Estimates, from a fitted model

ML-estimated volume modulus [GPa]
V₀.₃Mo₀.₇Se₂, 49.8
Mg1.8Zn1.2Bi2, 42.1
SrV2Cr2H6O8, 69
DyMnNi₃, 119
Mn₂SeO₆ (space group No. 136), 106
YbTaGe3, 115
GdRh₄Sb₁₂, 97
Ti₃Te₄, 54
LaGa₂P₀.₉₄Ge₁.₀₆, 74
S₀.₂Te₀.₈, 19.8
K1.96Rb0.04CuSe2O12H8, 24.8
Ni₄Sb₂.₅₇Sn₉.₄₃, 85
Rb2SeBr6, 16.1
Fe₀.₉₈Cr₂.₀₂O₄, 188
Ba₃Ta₀.₄Nb₀.₆MoO₈.₅, 72
YPbO₃ (space group No. 62), 127
CrGe2, 118
Ag₀.₆₇Ti₃.₃₃In₀.₈₈O₈, 173
Mg₂SiSe₄, 51
LiCo₀.₈₈Al₀.₁₂O₂, 153
BaYbSi₄N₇, 177
KLi₄Sb₄, 24.1
KPt₂O₃, 66
RbV₅O₁₃, 63
Mn₂.₈₅Zn₀.₁₅V₂O₈, 112
Ce₀.₀₃₉₂Gd₀.₃₅₂₈Y₀.₅₈₈VSb₀.₀₂O₄, 127
Yb4P3, 76
Ta0.8Hf0.2C0.964, 321
LaCo4Bi12, 68
KTeO₄, 44.8
Gd0.8Ho0.2, 37.4
Eu₇YO₁₂, 136